Estimated by a model fitted to DFT

estimated DFT-HSE06 run on ferroelectric orthorhombic HfO₂, In(Hf)-Liᵢ pair (remark: shallow levels aren't counted) finished: transition level above valence band (+1/0) = 0.44 eV
estimated DFT-HSE06 run on diamond cubic Si in Fd-3m, Pd on Si's site next to interstitial Fe finished: binding energy (positive if they attract) (Fermi level at mid-gap) = 0.82 eV